Output of a DFT surrogate (not simulated directly)

Calculations on GdSeBr (P4/mmm) with ML-HSE06 hybrid DFT yield an estimated Eg (direct) of 2.62 eV.
Calculations on Sr3Mg7Ga4 (C2/m) with ML-r2SCAN meta-GGA yield a −ε′/ε″ (633 nm) of 0.39.